a zinc monoxide(110) slab (P42/mnm) (from the bulk band edges) was studied in ML-HSE06, where its E_vac − E_VBM equals 7.0 eV.